Formula	Symmetry	Case	Functional	Remark	Result
C₉H₂₁BrF₃N₃Si	R3c	-	ML-r2SCAN+rVV10	-	mean electron effective mass 1.5 m_e
PtSe₂ monolayer in contact with Ru(0001)	-	-	ML-r2SCAN+rVV10	-	unrelaxed work of separation 1.9 J/m²
a-Al₀.₇B₀.₂₃La₀.₀₇OxNy (N/(N+O) = 0.39)	-	-	ML-r2SCAN+rVV10	a learned potential made the glass	formation energy -2.4 eV/atom
a-Se₃₆Ge₃₃Fe₃₁	-	-	ML-r2SCAN+rVV10	a learned potential made the glass	density 5.5 g/cm³
Cr	Im-3m	dilute Al solute	ML-r2SCAN	-	heat of solution from its element -0.4 eV
BaSm2Ti3O10	Cmcm	Ba migration by the interstitial mechanism, charge: 2, path: the easiest	ML-r2SCAN on a learned potential's paths	-	migration barrier 1.8 eV
FeGa2S5	Pnnm	(101) surface	ML-r2SCAN	-	adsorption energy of NH3 by r2SCAN -1.1 eV
HfV₃O₉	Ama2	-	ML-GW (G0W0@r2SCAN)	-	predicted band gap 2.1 eV
amorphous Se73Zn27 oxide	-	-	ML-r2SCAN+rVV10	a learned potential made the glass	formation energy -1.2 eV/atom
Cd solute in Ta at 400 K	-	-	ML-r2SCAN	-	free energy of segregation to grain boundaries -0.4 eV
cubic BaS(100)/cubic Y₂Ti₂O₇(100) interface	-	-	ML-r2SCAN+rVV10 with HSE06 band edges	-	valence offset (film less substrate) 1.5 eV
amorphous W32Ni14Ti43Ta11	-	-	ML-r2SCAN	a learned potential made the glass	formation energy 0.1 eV/atom
RaAg₂SnSe₃S	P1	-	ML-r2SCAN+rVV10	-	bulk modulus 36 GPa
PuVO₄	C2/m	-	ML-HSE06, on the structure from r2SCAN+U	-	electronic permittivity 4.5
inverse perovskite Sr₃GeO	Pnma	interstitial hydrogen atom (Hᵢ)	an ML model of the study of a defect (r2SCAN+rVV10, against HSE06's band edges)	further charges may be stable	defect's formation energy in mid-gap, under the growth that favours it 0.9 eV
WB6O12	R-3	-	ML-HSE06	-	predicted band gap 4.9 eV
Hf₄Mg₂Be₃₆Nb₄V₃C₃₀	P4/mmm	-	ML-PBEsol	-	predicted band gap 0.0 eV
K₂ZnSnO₄	I4̄	-	ML-r2SCAN	-	shear modulus 18 GPa
NbCo₄Ni	F4̄3m	-	ML-r2SCAN	-	formation energy 0.0 eV/atom
LiNdBi	P6₃/mmc	-	ML-r2SCAN	4f levels left out	predicted band gap 0.0 eV
orthorhombic CaSc₂O₄(001)/tetragonal Cu₂ZnGeSe₄(101) interface	-	-	ML-r2SCAN+rVV10 with HSE06 band edges	-	valence offset (film less substrate) -2.3 eV
Li₅Ga₂Ag₅S₈	R3	-	ML-r2SCAN+rVV10	-	predicted band gap 1.8 eV
PbGaF₅(310) slab	I4/m	from the bulk band edges	ML-HSE06	-	ionization energy 9.4 eV
LaZnSiGePt₈	Amm2	-	ML-r2SCAN	-	plasma frequency 3.6 eV